Pd4SnSb3 [Imm2]
functional: ML-DFT (r2SCAN)
predicted band-gap energy: 0.00 eV

YMg2Ir9 [C2/m]
functional: ML-DFT (r2SCAN)
predicted band-gap energy: 0.00 eV

CrIrBr6 [C2]
functional: ML-r2SCAN+U+rVV10
predicted band-gap energy: 1.52 eV

Sn5Sc [Cm]
functional: ML-DFT (r2SCAN)
predicted band-gap energy: 0.00 eV